Rough figures, taken from calculations and perturbed at random.

Based on approximate PBE0, the binding energy Eb ((Sr_Zr–F_i) (q = -3) from Sr_Zr (q = -2) + F_i (q = -1), energy released on pairing) for a nearest-neighbor Sr_Zr–F_i pair in baddeleyite (ZrO2) (remark: Sr_Zr–F_i can rearrange into a lower defect; F_i can rearrange into a lower defect) is estimated at about 0.2 eV.
System: the trigonal La2O3(01-11)/tetragonal Cu2ZnGeS4(001) heterointerface; functional: approximate r2SCAN+rVV10 with HSE06 band edges; valence band offset of La2O3 with respect to Cu2ZnGeS4: -2.00 eV.
The predicted highest saddle-point energy for solute jumps for the chlorine–vacancy pair moving on the oxygen sublattice in corundum Al2O3 (charge state +1) (remark: At the highest saddle the closed shell isn't the lowest electronic state), using approximate HSE06 hybrid DFT, is about 4.72 eV.
Estimated segregation energy from bulk Si0.5Ge0.5 for Sb substituting for Ge or Si at the Si0.5Ge0.5/Si(110) heterointerface (0.6×10¹⁴ per cm²) (remark: the alloy is an ordered stand-in) (approximate r2SCAN meta-GGA): 0.08 eV.
Our approximate HSE06 hybrid DFT estimate of the interfacial segregation energy (Si bulk reference) for aluminum occupying germanium or silicon sites at the interface of silicon grown on (001)-oriented Si0.75Ge0.25 (1.66×10¹⁴ per cm²) (remark: the alloy is an ordered stand-in) is -0.25 eV.
The table lists the approximate HSE06 hybrid DFT binding energy Eb (neutral pair from neutral constituents, energy released on pairing) for Al on Si's site next to Cl on C's site in 4H-SiC (P63mc) as 4.33 eV.
In approximate r2SCAN+rVV10, the unrelaxed W_sep associated with monolayer phosphorene on Al(100) is 0.41 J/m2.
According to approximate HSE06 hybrid DFT, the charge-state transition level (3−/5−) referenced to the VBM for a nearest-neighbor As_Si–V_Si pair in quartz (SiO2) (P3_221, No. 154) (remark: As_Si–v_Si(-3) may not be converged; As_Si–v_Si(-5) can rearrange into a lower defect; the host may rearrange around As_Si–v_Si(-5); As_Si–v_Si(-5) may not be converged) equals about 6.84 eV.
For C on O's site next to Y on Zr's site in monoclinic ZrO2 (P21/c), approximate r2SCAN meta-GGA gives the minimum energy found with respect to the nearest pair for charge -3 and defect–defect distance 4.47 Å as -0.3 eV.
Density functional theory with approximate HSE06 hybrid DFT puts the binding energy Eb (Fermi energy at the conduction band edge, energy released on pairing) for a nearest-neighbor B_Ge–F_i pair in zinc-blende SiGe (an ordered alloy) (remark: B_Ge–F_i can rearrange into a lower defect; F_i can rearrange into a lower defect) at -0.01 eV.
What does approximate HSE06 with spin–orbit coupling give for the conduction band offset of In0.375Al0.625N with respect to GaN of the interface of GaN with InAlN (In fraction 0.375), strained to GaN (0001)? about -0.21 eV.
Within the approximate r2SCAN (VASP, relaxed) approximation, the dopant segregation energy referenced to the bulk for Se for Si in the film (site 1, with 2 Ti and 2 Si as neighbours) at a contact of amorphous Ti0.50Si0.50 on Si, wide sample 9 takes the value about -2.0 eV.
The table lists the approximate r2SCAN+rVV10 with HSE06 band edges conduction band offset of LuVO4 with respect to ZrS3 for the tetragonal LuVO4(110)/monoclinic ZrS3(001) heterointerface as 0.48 eV.
Using approximate r2SCAN meta-GGA, we find that the interfacial segregation energy (Si bulk reference) for S in place of Si at the interface of GaP on Si(001) (1.69×10¹⁴ per cm²) is about -0.2 eV.
The approximate r2SCAN meta-GGA solute–vacancy binding energy Eb (Eb > 0 for attraction) for the ruthenium–vacancy pair moving on the aluminum sublattice in Al is about 0.0 eV.
With exchange and correlation described by approximate HSE06 hybrid DFT, the charge-state transition level (−/2−) referenced to the VBM for a nearest-neighbor F_O–H_i pair in zircon (ZrSiO4) is about 6.74 eV.
For cobalt hopping between interstitial positions in corundum Al2O3 (charge state +3) (remark: At the highest saddle the closed shell isn't the lowest electronic state; If the spin changes on the way, to 4 unpaired electrons, the barrier in r2SCAN in the smaller cell could be as low as 4.15 eV; If the spin changes on the way, to 2 unpaired electrons, the barrier in r2SCAN could be as low as 3.87 eV; If the spin changes on the way, to 2 unpaired electrons, the barrier in HSE06 could be as low as 3.60 eV), the three-dimensional diffusion barrier (upper limit) expected from approximate r2SCAN meta-GGA is about 5.6 eV.
Within approximate r2SCAN+rVV10, the work of separation (WoS) for tetragonal Ag2BaGeS4(110) on a monoclinic Zn2V2O7(021) substrate comes to about 0.3 J/m2.
